# Neural-network predictions for real and hypothetical materials

With ML-r2SCAN+rVV10, we obtain for Rh(001) on NbSi2(11−21) (C40 structure) (remark: this method failed a lab check) an ideal work of separation (W_sep) of 5.2 J m-2.
With ML-HSE06 + SOC, we obtain for the interface of InxGa1−xAs (x = 0.375) with In0.4375Al0.5625As0.8125P0.1875 on a (001) GaAs substrate (remark: this method failed a lab check) an Ec(In0.4375Al0.5625As0.8125P0.1875) - Ec(In0.375Ga0.625As) of 0.6 eV.
With ML-r²SCAN, we obtain for a neutral Bi vacancy in NaHf2Ta4Bi2 in I4/mmm (Bi-rich) a ΔEf of 3.0 eV.
Calculations on Sn2Ga4TeSe9 in R-3m with ML-r2SCAN+rVV10 yield a modulus of rigidity (G) of 16 GPa.
Calculations on BiCoNd2O6 in R-3 with ML-r2SCAN+U yield an optical dielectric constant of 6.1.
Calculations on Al alloyed with B (T = 800 K) with ML-r²SCAN yield a Gibbs free energy of grain boundary segregation of -0.8 eV.
With ML-HSE, we obtain for Hg3Cd2Zn9Mg6Te20 in P4_2/mnm a ΔEf of -0.7 eV per atom.
With ML-r²SCAN, we obtain for the (2-1-12) surface of AgHfTl2Se6 in P-31m a surface energy of 0.2 J m-2.